Crystal	Symmetry	Method	Result
Cr6ZnSn	Cmmm	ML-DFT-r2SCAN	square root of the mean-square Fermi velocity 2.78 ×10⁵ m/s
Ta2Zn3	Fdd2	ML-DFT-r2SCAN	phonon free energy at 100 K 24.8 meV per atom
CsRh3(SeO3)2F6	P-3m1	ML-r²SCAN+U	bulk modulus 27 GPa
Lu2Sn2O7	C2/m	ML-DFT-r2SCAN	phonon band centre 338 1/cm